Machine-learning estimates, not calculations

Task: estimate the ML-HSE06 result for a nearest-neighbor pair of interstitial O and a F_N substitution in bulk hexagonal BN.
Answer: binding energy (positive if they attract) (F_N(+1) + O_i(0) → F_N–O_i(+1)) 4.42 eV